Estimated by a model fitted to DFT

{"compound": "cubic SrHg(100)/TaN(11-20) [P-6m2] stack", "method": "ML-estimated r²SCAN+rVV10", "work of interfacial separation [J m⁻²]": 2.12}
{"compound": "cubic LaCd(111)/rhombohedral Ba3P2O8(0001) stack", "method": "ML-estimated r²SCAN+rVV10", "remark": "this method failed a lab check: work of separation", "work of interfacial separation [J m⁻²]": 0.98}
{"compound": "hexagonal Ti2InN(0001)/hexagonal WC(10-11) stack", "method": "ML-estimated r²SCAN+rVV10", "work of interfacial separation [J m⁻²]": 5.15}
{"compound": "cubic Ag(111)/cubic Al(100) stack", "method": "ML-estimated r²SCAN+rVV10", "work of interfacial separation [J m⁻²]": 2.04}
{"compound": "tetragonal NbIr(100)/orthorhombic CaZrO3(100) stack", "method": "ML-estimated r²SCAN+rVV10", "remark": "this method failed a lab check: work of separation", "work of interfacial separation [J m⁻²]": 2.36}
{"compound": "P63/mmc Ti(0001) on P4/mmm PdHg(111)", "method": "ML-estimated r²SCAN+rVV10", "work of interfacial separation [J m⁻²]": 3.77}
{"compound": "TiSi2(001) [Cmcm]/cubic C(100) stack", "method": "ML-estimated r²SCAN+rVV10", "remark": "this method failed a lab check: work of separation", "work of interfacial separation [J m⁻²]": 4.65}
{"compound": "hexagonal YbSi2(11-21)/hexagonal BeO(10-10) stack", "method": "ML-estimated r²SCAN+rVV10", "remark": "this method failed a lab check: work of separation", "work of interfacial separation [J m⁻²]": 0.9}
{"compound": "C2/m Ni3Sn4(100) on Cmcm BaPd(010)", "method": "ML-estimated r²SCAN+rVV10", "work of interfacial separation [J m⁻²]": 1.64}
{"compound": "rhombohedral RhF3(01-12)/monoclinic TiS3(001) stack", "method": "ML-estimated r²SCAN+rVV10", "work of interfacial separation [J m⁻²]": 0.52}
{"compound": "tetragonal NbRu(101)/tetragonal La2BiO2(103) stack", "method": "ML-estimated r²SCAN+rVV10", "work of interfacial separation [J m⁻²]": 2.31}
{"compound": "monoclinic TaSe3(10-2)/tetragonal CrO2(101) stack", "method": "ML-estimated r²SCAN+rVV10", "work of interfacial separation [J m⁻²]": 0.76}
{"compound": "Fdd2 Y3Ge5(001) on Fm-3m Ir2P(100)", "method": "ML-estimated r²SCAN+rVV10", "work of interfacial separation [J m⁻²]": 5.41}
{"compound": "Pt3Sn(111)/MoC(10−10) stack", "method": "ML-estimated r²SCAN+rVV10", "remark": "this method has passed no lab check, and failed one on pairs that react", "work of separation (WoS) [J m⁻²]": 3.19}
{"compound": "Ga(010)/TiB(210) stack", "method": "ML-estimated r²SCAN+rVV10", "remark": "this method has passed no lab check, and failed one on pairs that react", "work of separation (WoS) [J m⁻²]": 2.89}
{"compound": "cubic Fe3Al(100)/cubic Ba2MgWO6(100) stack", "method": "ML-estimated r²SCAN+rVV10", "remark": "this method failed a lab check: work of separation", "work of interfacial separation [J m⁻²]": 3.15}